Values estimated by a neural network (not simulated directly):

With ML-r2SCAN+rVV10, we obtain for tetragonal AsIn3Se2 in I4/mmm, tetragonal a heat of formation of -0.47 eV/atom.
Calculations on rhombohedral C8Ga6Nb6Pd in R3m, rhombohedral with ML-DFT-r2SCAN yield a heat of formation of -0.34 eV/atom.
Calculations on trigonal MoS4Te2W2 in P3m1, trigonal with ML-r2SCAN+rVV10 yield a heat of formation of -0.63 eV/atom.
With ML-DFT-r2SCAN, we obtain for monoclinic SbSnSr2Te6 in P2_1/m, monoclinic a heat of formation of -0.85 eV/atom.